Estimated by a model fitted to DFT

We ran ML-estimated r2SCAN+rVV10 on NbO (110) on a Cs (100) substrate and found that its work of separation is 0.72 J/m².

When Fm-3m YB12(110) on Fm-3m Cu(110) is calculated with ML-estimated r2SCAN+rVV10, the work of separation is 3.27 J/m².

We ran ML-estimated r2SCAN+rVV10 on CrB4 (001) on a TaRu (101) substrate and found that its work of separation is 5.15 J/m².

We ran ML-estimated r2SCAN+rVV10 on TiSe2 (0001) on a MgTa2O6 (100) substrate (remark: this method failed a lab check: work of separation) and found that its work of separation is 0.26 J/m².

When TiO2 (100) (P42/mnm) on a PbCl2 (100) substrate is calculated with ML-estimated r2SCAN+rVV10, the work of separation is 0.47 J/m².

We ran ML-estimated r2SCAN+rVV10 on OsP2 (001) on a K3P (10-10) substrate and found that its work of separation is 1.1 J/m².

When P-62m Pt2Ge(10-10) on P63/mmc NiSb(0001) is calculated with ML-estimated r2SCAN+rVV10, the work of separation is 3.49 J/m².

We ran ML-estimated r2SCAN+rVV10 on Fm-3m Pt(111) on P4/nmm PbBrF(001) (remark: this method failed a lab check: work of separation) and found that its work of separation is 0.67 J/m².

When R-3m RbTmO2(10-14) on Fd-3m Si(111) is calculated with ML-estimated r2SCAN+rVV10, the work of separation is 1.45 J/m².

We ran ML-estimated r2SCAN+rVV10 on P42/mnm CrO2(110) on P4/nmm SmSF(001) (remark: this method failed a lab check: work of separation) and found that its work of separation is 0.89 J/m².

We ran ML-estimated r2SCAN+rVV10 on AlGaAs2 (100) [zincblende (110)] on a Ga2AsP (100) [zincblende (110)] substrate and found that its work of separation is 2.07 J/m².

When PdTe2 (0001) on a Ta (100) substrate is calculated with ML-estimated r2SCAN+rVV10, the work of separation is 2.86 J/m².

When Pd4Se (110) on a Si3Ge (110) [diamond structure (100)] substrate is calculated with ML-estimated r2SCAN+rVV10 (remark: this method failed a lab check: work of separation), the work of separation is 3.83 J/m².

When P4132 Nb3Al2C(100) on I4/m Nb4N5(001) is calculated with ML-estimated r2SCAN+rVV10, the work of separation is 3.46 J/m².

When ScAl3 (110) on an YGe3 (010) substrate is calculated with ML-estimated r2SCAN+rVV10, the work of separation is 2.65 J/m².

We ran ML-estimated r2SCAN+rVV10 on P63/mmc Re(0001) on Fm-3m SrCl2(111) (remark: this method failed a lab check: work of separation) and found that its work of separation is 0.62 J/m².

We ran ML-estimated r2SCAN+rVV10 on WN (0001) on a Ti3SiC2 (0001) substrate and found that its work of separation is 7 J/m².

When Aem2 Ta3S2(010) on Pm-3m NbRh3(110) is calculated with ML-estimated r2SCAN+rVV10, the work of separation is 1.9 J/m².

We ran ML-estimated r2SCAN+rVV10 on P63/mmc Ti(0001) on Im-3m K(110) and found that its work of separation is 0.92 J/m².

When TiH2 (101) on a LaMg2 (111) substrate is calculated with ML-estimated r2SCAN+rVV10, the work of separation is 1.78 J/m².

We ran ML-estimated r2SCAN+rVV10 on MgTe2O5 (001) on a K2S (110) substrate and found that its work of separation is 0.83 J/m².

When Zr2Se (010) on a MgI2 (0001) substrate is calculated with ML-estimated r2SCAN+rVV10 (remark: this method failed a lab check: work of separation), the work of separation is 0.43 J/m².

When AlPO4 (10-10) on a CaPdF6 (01-12) substrate is calculated with ML-estimated r2SCAN+rVV10, the work of separation is 0.92 J/m².

We ran ML-estimated r2SCAN+rVV10 on P63/mmc V2AlC(0001) on P6/mmm TiB2(10-11) and found that its work of separation is 4.91 J/m².

When Ni3N (10-11) on a PdAs2 (110) substrate is calculated with ML-estimated r2SCAN+rVV10, the work of separation is 3.04 J/m².

When SrSn (010) on a ZrH2 (101) substrate is calculated with ML-estimated r2SCAN+rVV10, the work of separation is 0.84 J/m².

We ran ML-estimated r2SCAN+rVV10 on TmTl (110) on a HgPo (110) substrate and found that its work of separation is 1.94 J/m².

We ran ML-estimated r2SCAN+rVV10 on LaNi2 (110) on a ZrS (001) substrate and found that its work of separation is 1.57 J/m².

When FeNi3 (111) on a NaHF2 (01-12) substrate is calculated with ML-estimated r2SCAN+rVV10 (remark: this method failed a lab check: work of separation), the work of separation is 0.41 J/m².

When PrHg (110) on a Bi2O2Te (101) substrate is calculated with ML-estimated r2SCAN+rVV10 (remark: this method failed a lab check: work of separation), the work of separation is 1.73 J/m².

We ran ML-estimated r2SCAN+rVV10 on HfH2 (112) on a RhSi (100) substrate and found that its work of separation is 2.58 J/m².

When MnF2 (110) on an Ag2BaSnS4 (001) substrate is calculated with ML-estimated r2SCAN+rVV10, the work of separation is 0.62 J/m².